Surrogate-model predictions:

| formula | symmetry | theory | result |
|---|---|---|---|
| Y3BiS6 | #148 | ML-r2SCAN | electronic dielectric permittivity ε_el (r2SCAN meta-GGA) 6.43 |
| Tb2Mo3Ge4 (100) | #14 | ML-r2SCAN | work function Φ 4.11 eV |